Estimates, from a fitted model

Just to confirm, the room-temperature ML-estimated electronic dielectric constant of Cu2ZnSnS1.72Se2.28 (space group I-4) is 7.7. Just to confirm, the room-temperature ML-estimated fundamental band gap of Sc0.2Ga0.8N is 3.63 electron volts.